Values estimated by a neural network for known or invented materials (not calculations)

Task: estimate the ML-r2SCAN+rVV10 result for K4PtC8I4N4Cl4 in Cmce.
Answer: predicted smallest same-k valence-to-conduction gap with SOC 2.00 eV